Estimates, from a fitted model

# ML-estimated volume per atom [Å³]; ML-estimated Young's modulus [GPa]; ML-estimated thermal conductivity [W/(m K)]; ML-estimated melting point [K]
Ni3TbV2O9 = 11.19 168 3.4 1700
Sm2Te5O13 = 15.14 79 1.2 1200
NbAgS2O7 = 13.74 66 1.4 890
NaYCoVSe6 = 22.6 50 1.1 1100
Sr2Si5Os3 = 18.06 182 13 1900
YTlSb2 = 28.4 62 13 1200
K2ZnGe4Se10 = 27.8 30.7 0.76 860
monoclinic MgSi2FeO6 (#15) = 10.46 168 4.7 1600